Estimated by a model fitted to DFT

c-silicon, In-N pair (In_{Si}–N_{i})
functional: ML-predicted HSE06 hybrid DFT
binding energy for Fermi level at the valence band maximum (positive = bound): 0.95 eV

m-hafnia, In-Nb pair (InHf–NbHf)
functional: ML-predicted HSE06 hybrid DFT
binding energy for neutral defects (positive = bound): 3.52 eV

monoclinic zirconium dioxide (space group No. 14), Si-Y pair (SiO–YZr)
functional: ML-HSE06 hybrid DFT
binding energy for Fermi level in the middle of the gap (positive = bound): 1.19 eV

monoclinic gallium(III) oxide, Ca-P pair (CaGa–PGa)
functional: ML-predicted HSE06 hybrid DFT
binding energy for (Ca_{Ga}-P_{Ga})^+ formed from Ca_{Ga}^- + P_{Ga}^2+ (positive = bound): 1.12 eV

BN (space group F-43m), O on N's site next to Sb on B's site
functional: ML-estimated HSE06 hybrid DFT
binding energy for (O_{N}-Sb_{B})^0 formed from O_{N}^0 + Sb_{B}^0 (positive = bound): 3 eV

cassiterite (tin dioxide), As-C pair (AsSn–CSn)
functional: surrogate HSE06 hybrid DFT
binding energy for neutral defects (positive = bound): 0.6 eV

monoclinic ordered Hf0.5Zr0.5O2 (space group No. 7), Al-vacancy pair (AlZr–VO), long-range-ordered alloy
functional: estimated HSE06 hybrid DFT
binding energy for (Al_{Zr}-V_{O})^2+ formed from Al_{Zr}^0 + V_{O}^2+ (positive = bound): 0.83 eV

4H-SiC (space group P63mc), Be on Si's site next to In on C's site
functional: ML-predicted HSE06 hybrid DFT
binding energy for (Be_{Si}-In_{C})^+ formed from Be_{Si}^- + In_{C}^2+ (positive = bound): 3.41 eV

anatase TiO2 (space group I41/amd), interstitial Cl next to interstitial H
functional: ML-estimated HSE06 hybrid DFT
binding energy for neutral defects (positive = bound): 0.72 eV

HfSiO4 (space group I41/amd), Br on O's site next to interstitial H
functional: ML-HSE06 hybrid DFT
binding energy for (Br_{O}-H_{i})^2- formed from Br_{O}^- + H_{i}^- (positive = bound): 0.05 eV

wurtzite gallium nitride (space group No. 186), Ga-Sr pair (GaN–SrGa)
functional: ML-predicted HSE06 hybrid DFT
binding energy for neutral defects (positive = bound): 2.3 eV

β-silicon nitride (space group No. 176), C-K pair (C_{N}–K_{i})
functional: ML-predicted HSE06 hybrid DFT
binding energy for (C_{N}-K_{i})^0 formed from C_{N}^- + K_{i}^+ (positive = bound): 0.93 eV

tetragonal STO, Ta-Te pair (TaTi–TeO)
functional: estimated HSE06 hybrid DFT
binding energy for (Ta_{Ti}-Te_{O})^7+ formed from Ta_{Ti}^+ + Te_{O}^6+ (positive = bound): -0.2 eV

theta-aluminum oxide, Mg-Ti pair (MgAl–TiAl)
functional: ML-predicted HSE06 hybrid DFT
binding energy for Fermi level at the valence band maximum (positive = bound): 0.05 eV

diamond (carbon), B-K pair (B_{C}–K_{i})
functional: ML-HSE06 hybrid DFT
binding energy for Fermi level at the conduction band minimum (positive = bound): 1.24 eV

zinc-blende ZnS (space group F-43m), Mg on Zn's site next to Y on Zn's site
functional: estimated HSE06 hybrid DFT
binding energy for neutral defects (positive = bound): 0.07 eV

bixbyite indium(III) oxide, Ga-Sr pair (GaIn–SrIn)
functional: ML-predicted HSE06 hybrid DFT
binding energy for Fermi level at the host's own trapped hole's level (positive = bound): 0.44 eV

monoclinic IGZO (InGaZnO4) (space group No. 10), B-Ca pair (BIn–CaZn), long-range-ordered alloy
functional: ML-predicted HSE06 hybrid DFT
binding energy for (B_{In}-Ca_{Zn})^+ formed from B_{In}^+ + Ca_{Zn}^0 (positive = bound): 0.58 eV

2H-MoS2 (space group P63/mmc), Al on Mo's site next to a vacancy of Mo
functional: ML-predicted HSE06 hybrid DFT
binding energy for Fermi level at the valence band maximum (positive = bound): 1.17 eV

wurtzite zinc oxide, F-Fe pair (F_{O}–Fe_{i})
functional: ML-HSE06 hybrid DFT
binding energy for neutral defects (positive = bound): 0.04 eV

A-type lanthana, P-S pair (PLa–SO)
functional: ML-estimated HSE06 hybrid DFT
binding energy for (P_{La}-S_{O})^8+ formed from P_{La}^2+ + S_{O}^6+ (positive = bound): 0.42 eV